These calculated values have been blurred a little, so none is exact.

Density functional theory with approximate r²SCAN+rVV10 with HSE06 band edges puts the conduction band offset ΔE$_c$ (positive if lower in Sr$_2$ZnN$_2$) for P-3m1 BaMg2As2(0001) on I4/mmm Sr2ZnN2(001) at about -0.27 eV.
Approximate r²SCAN+rVV10 with HSE06 band edges conduction band offset ΔE$_c$ (positive if lower in CdSe) for the cubic gallium antimonide (111)B/hexagonal cadmium selenide (0001)A interface: 1.17 eV.
Modelling the cubic gallium antimonide (100)/orthorhombic molybdenum trioxide (100) interface with approximate r²SCAN+rVV10 with HSE06 band edges, one finds that the conduction band offset ΔE$_c$ (positive if lower in MoO$_3$) is 0.08 eV.
For a system consisting of the paraelectric barium aluminate (0001)/monoclinic hafnium triselenide (001) interface, the approximate r²SCAN+rVV10 with HSE06 band edges conduction band offset ΔE$_c$ (positive if lower in HfSe$_3$) is 4.11 eV.
In approximate r²SCAN+rVV10 with HSE06 band edges, the conduction band offset ΔE$_c$ (positive if lower in NaH) associated with the orthorhombic strontium bismuth tantalate (100)/NaCl-type sodium hydride (100) interface is -1.0 eV.
The conduction band offset ΔE$_c$ (positive if lower in MgSe$_2$) for the monoclinic tantalum oxynitride (11-1)/cubic MgSe$_2$(100) interface, according to approximate r²SCAN+rVV10 with HSE06 band edges, is about -1.34 eV.
With approximate r²SCAN+rVV10 with HSE06 band edges, the conduction band offset ΔE$_c$ (positive if lower in In$_4$Sn$_3$O$_{12}$) for the trigonal hafnium disulfide (0001)/triclinic In$_4$Sn$_3$O$_{12}$(01-1) interface is about -0.24 eV.
For reference, the approximate r²SCAN+rVV10 with HSE06 band edges conduction band offset ΔE$_c$ (positive if lower in Se) for the tetragonal tellurium dioxide (101)/trigonal selenium(10-10) interface is about 0.74 eV.
For P42/nmc HfO2(001) on Fm-3m CaO(100), we find the approximate r²SCAN+rVV10 with HSE06 band edges conduction band offset ΔE$_c$ (positive if lower in CaO) to be about -0.8 eV.
